Estimates, from a fitted model

# ML-estimated phonon thermal conductivity [W/(m K)]; ML-estimated melting temperature [K]; ML-estimated volume per atom [Å³]
LiNiP: 4.75 1278 12.86
SrBa2As2: 1.10 1545 36.3
Ba0.9016Sr0.0184Fe4Sb12.04: 1.95 1166 23.0
BrCo2: 3.36 1104 17.31
PdGeRh0.15Ru1.85: 3.59 1537 14.07
CrSbAs: 4.12 1168 19.29
Nb0.8514Ta0.0086CoSb (F-43m, cubic): 4.35 1685 17.68
AgSrSbS3: 0.74 1035 24.1